- zinc scandium indium oxide (ZnScInO4) (space group P-1, triclinic), Va_In center, in the growth limit that most favours this defect: ML-r2SCAN with HSE06 band edges (remark: further charges may be stable) energy of defect formation with the Fermi level at the gap centre 4.34 eV
- rhodium oxide (Rh2O3) (space group C2/m, monoclinic), Zr_Rh center, in the growth limit that most favours this defect: ML-r2SCAN+rVV10 with HSE06 band edges (remark: further charges may be stable) energy of defect formation with the Fermi level at the gap centre 1.06 eV